Surrogate-model predictions

## Ta$_{3}$AlC$_{2}$(0001)/Rb$_{2}$PtC$_{2}$(10$\bar{1}$0) interface
surrogate r2SCAN+rVV10 results
remark: this method failed a lab check: work of separation
W$_{sep}$: 0.56 J/m2

## TlCl(110)/SrCaGe(001) interface
surrogate r2SCAN+rVV10 results
W$_{sep}$: 1.08 J/m2

## Pm-3m CuAu3(111) on P-3m1 Sc2C(0001)
surrogate r2SCAN+rVV10 results
W$_{sep}$: 3.48 J/m2

## P63/mmc NbSe2(0001) on Fm-3m PrH2(111)
surrogate r2SCAN+rVV10 results
W$_{sep}$: 1.48 J/m2

## I4/mcm Ta5Ge3(110) on P63mc CdBr2(0001)
surrogate r2SCAN+rVV10 results
remark: this method failed a lab check: work of separation
W$_{sep}$: 0.66 J/m2

## ScAl$_{3}$(110)/FeAs$_{2}$(010) interface
surrogate r2SCAN+rVV10 results
remark: this method failed a lab check: work of separation
W$_{sep}$: 2.02 J/m2

## P63/mmc Zn(10-10) on Fd-3m NdPt2(111)
surrogate r2SCAN+rVV10 results
W$_{sep}$: 2.86 J/m2

## PtSi(011)/Ti$_{3}$AlC$_{2}$(0001) interface
surrogate r2SCAN+rVV10 results
W$_{sep}$: 4.02 J/m2

## I4/mcm Mo5Si3(110) on Fm-3m Co(100)
surrogate r2SCAN+rVV10 results
W$_{sep}$: 4.74 J/m2

## SrHg(110)/SrF$_{2}$(110) interface
surrogate r2SCAN+rVV10 results
remark: this method failed a lab check: work of separation
W$_{sep}$: 0.97 J/m2

## Cu$_{3}$Au(110)/VTc(111) interface
surrogate r2SCAN+rVV10 results
W$_{sep}$: 4.19 J/m2

## LuRh$_{2}$(110)/rhombohedral Ga$_{2}$O$_{3}$(01$\bar{1}$2) interface
surrogate r2SCAN+rVV10 results
remark: this method failed a lab check: work of separation
W$_{sep}$: 2.57 J/m2

## rock salt-structured SrO(001)/Re(0001) interface
surrogate r2SCAN+rVV10 results
remark: this method failed a lab check: a work of adhesion's change between two substrates
W$_{sep}$: 1.01 J/m2

## Ta$_{2}$B(101)/HoTl(100) interface
surrogate r2SCAN+rVV10 results
W$_{sep}$: 3.61 J/m2

## CuAu$_{3}$(110)/Pd(110) interface
surrogate r2SCAN+rVV10 results
W$_{sep}$: 3.98 J/m2

## CaTi$_{2}$O$_{4}$(010)/TiN(100) interface
surrogate r2SCAN+rVV10 results
W$_{sep}$: 2.28 J/m2

## Ta$_{5}$B$_{6}$(010)/PaAs$_{2}$(001) interface
surrogate r2SCAN+rVV10 results
W$_{sep}$: 2.41 J/m2

## Fddd TiGe2(001) on R32 Ni3Se2(10-11)
surrogate r2SCAN+rVV10 results
W$_{sep}$: 1.81 J/m2

## Co$_{2}$MnGa(110)/Pt$_{5}$Se$_{4}$(001) interface
surrogate r2SCAN+rVV10 results
W$_{sep}$: 2.19 J/m2

## Rh$_{2}$P(110)/Cu$_{3}$TaS$_{4}$(110) interface
surrogate r2SCAN+rVV10 results
remark: this method failed a lab check: work of separation
W$_{sep}$: 1.28 J/m2

## Ru$_{2}$B$_{3}$(10$\bar{1}$0)/BaPdS$_{2}$(110) interface
surrogate r2SCAN+rVV10 results
remark: this method failed a lab check: work of separation
W$_{sep}$: 1.4 J/m2

## Mo(110)/AgAlTe$_{2}$(110) interface
surrogate r2SCAN+rVV10 results
remark: this method failed a lab check: work of separation
W$_{sep}$: 2.01 J/m2

## TmTl(110)/Y$_{2}$BiO$_{2}$(103) interface
surrogate r2SCAN+rVV10 results
W$_{sep}$: 1.48 J/m2

## Nb$_{2}$GaC(0001)/Mg$_{3}$Sb$_{2}$(0001) interface
surrogate r2SCAN+rVV10 results
remark: this method failed a lab check: work of separation
W$_{sep}$: 2.43 J/m2

## SiO$_{2}$(001) (α-cristobalite type)/Hf(0001) interface
surrogate r2SCAN+rVV10 results
remark: this method failed a lab check: a work of adhesion's change between two substrates
W$_{sep}$: 3.09 J/m2

## TiB(001)/Ti$_{5}$Si$_{4}$(101) interface
surrogate r2SCAN+rVV10 results
W$_{sep}$: 4.53 J/m2

## Hf(0001)/CrB(021) interface
surrogate r2SCAN+rVV10 results
W$_{sep}$: 6.7 J/m2

## Mo-terminated A15-structured Mo$_{3}$Si(110)/Sn(100) interface
surrogate r2SCAN+rVV10 results
remark: this method has passed no lab check, and failed one on pairs that react
W$_{sep}$: 3.09 J/m2

## Ti$_{8}$C$_{5}$(01$\bar{1}$5)/FeRh(110) interface
surrogate r2SCAN+rVV10 results
W$_{sep}$: 3.52 J/m2

## Ir(111)/BaCl$_{2}$(100) interface
surrogate r2SCAN+rVV10 results
remark: this method failed a lab check: work of separation
W$_{sep}$: 0.74 J/m2

## Mo(110)/ZrRh$_{3}$(110) interface
surrogate r2SCAN+rVV10 results
W$_{sep}$: 4.98 J/m2

## Rh(100)/SrHg(100) interface
surrogate r2SCAN+rVV10 results
W$_{sep}$: 3.04 J/m2